Machine-learning estimates, not calculations

formula & functional & remark & W$_{sep}$ [J m⁻²] \\
\hline
Nb(110) (Im$\bar{3}$m)/ZnTe(100) (F$\bar{4}$3m) & estimated r2SCAN+rVV10 & this method failed a lab check: work of separation & 1.8 \\
Pd(001) bonded to NiGe(111) & estimated r2SCAN+rVV10 & this method has passed no lab check, and failed one on pairs that react & 3.8 \\
Pnma Ni2Ge(100) on P-6m2 NbN(10-11) & estimated r2SCAN+rVV10 & - & 3.7 \\
CaF$_2$(110) (Fm$\bar{3}$m)/TmNiSb(110) (F$\bar{4}$3m) & estimated r2SCAN+rVV10 & - & 0.9 \\
Pm-3m Sc3InN(111) on P-3m1 Ta2C(01-11) & estimated r2SCAN+rVV10 & - & 3.6 \\
Pm-3m LaPb3(100) on Pnma MoGe2(101) & estimated r2SCAN+rVV10 & - & 2.2 \\
TaN(11$\bar{2}$0) (P$\bar{6}$m2)/Ti(10$\bar{1}$1) (P6$_3$/mmc) & estimated r2SCAN+rVV10 & - & 4.9 \\
Ag(111) (Fm$\bar{3}$m)/HoHg(110) (Pm$\bar{3}$m) & estimated r2SCAN+rVV10 & - & 2.1 \\
Li(110) bonded to Re-terminated ReB$_2$(0001) & estimated r2SCAN+rVV10 & this method has passed no lab check, and failed one on pairs that react & 2.3 \\
Co(111) (Fm$\bar{3}$m)/SrMg$_2$Sb$_2$(10$\bar{1}$1) (P$\bar{3}$m1) & estimated r2SCAN+rVV10 & this method failed a lab check: work of separation & 1.5 \\
BeO(10$\bar{1}$0) (P6$_3$mc)/BaMg$_2$As$_2$(0001) (P$\bar{3}$m1) & estimated r2SCAN+rVV10 & - & 0.8 \\
Ag(100) (Fm$\bar{3}$m)/SrCuAs(10$\bar{1}$0) (P6$_3$/mmc) & estimated r2SCAN+rVV10 & this method failed a lab check: work of separation & 1.2 \\
Nb$_5$Se$_4$(100) (I4/m)/TiSi$_2$(010) (Cmcm) & estimated r2SCAN+rVV10 & - & 1.2 \\
I4/mmm TiAl3(101) on Fm-3m K2Pt(111) & estimated r2SCAN+rVV10 & this method failed a lab check: work of separation & 1.9 \\
Er(10$\bar{1}$1) (P6$_3$/mmc)/FeAl$_6$(100) (Cmcm) & estimated r2SCAN+rVV10 & - & 2.9 \\
Ce(001) bonded to baddeleyite-structured HfO$_2$(111) & estimated r2SCAN+rVV10 & this method failed a lab check: a work of adhesion's change between two substrates & 1.8 \\
Sn(100) (I4$_1$/amd)/CuInTe$_2$(110) (I$\bar{4}$2d) & estimated r2SCAN+rVV10 & this method failed a lab check: work of separation & 0.5 \\
TiSi(001) (Pnma)/LiI(111) (Fm$\bar{3}$m) & estimated r2SCAN+rVV10 & this method failed a lab check: work of separation & 0.6 \\
Rh(100) (Fm$\bar{3}$m)/MoP$_2$(111) (Cmc2$_1$) & estimated r2SCAN+rVV10 & - & 4.4 \\
Ti$_5$Si$_3$(0001) (P6$_3$/mcm)/YI$_3$(0001) (R$\bar{3}$) & estimated r2SCAN+rVV10 & this method failed a lab check: work of separation & 1 \\
In(110) (I4/mmm)/Nb$_3$S$_4$(10$\bar{1}$0) (P6$_3$/m) & estimated r2SCAN+rVV10 & - & 1.5 \\
Cr$_2$AlC(0001) (P6$_3$/mmc)/MoO$_2$(100) (P4$_2$/mnm) & estimated r2SCAN+rVV10 & - & 3.6 \\
TiAl(101) bonded to Nb$_2$O$_5$(100) & estimated r2SCAN+rVV10 & this method failed a lab check: a work of adhesion's change between two substrates & 2.1 \\
SiO$_2$(001) (P4$_1$2$_1$2)/CuBS$_2$(101) (I$\bar{4}$2d) & estimated r2SCAN+rVV10 & - & 1.4 \\